Surrogate-model predictions

| Crystal | Space group | System | Theory | Association energy (In(Hf)⁰ + Nb(Hf)⁺ -> (In(Hf)-Nb(Hf))⁺, positive if bound) [eV] |
|---|---|---|---|---|
| monoclinic HfO₂ | P2₁/c, monoclinic | indium-on-hafnium substitution complexed with a niobium-on-hafnium substitution | estimated HSE06 | 0.12 |